# Machine-learning estimates for materials that may not exist

[ML-r2SCAN+rVV10 with HSE06 band edges] tetragonal Ba2HfS4(001) with a bcc sodium(100) overlayer (remark: this method failed a lab check): φBn = -0.69 eV
[ML-r2SCAN+U] MnGa6Si4O19 (Ccce): effective mass of a hole (m*h) = 4.2 m_e
[ML-r2SCAN+rVV10 with HSE06 band edges] tetragonal magnesium fluoride (100) on a Zn4Bi2S(001) (I4/mmm) substrate: valence-band offset (MgF2 minus Zn4Bi2S) = -7.12 eV
[ML-HSE06] rhombohedral RaBaK2P2O8 (R-3m), (0001)-oriented surface, from the bulk band edges: IP = 5.35 eV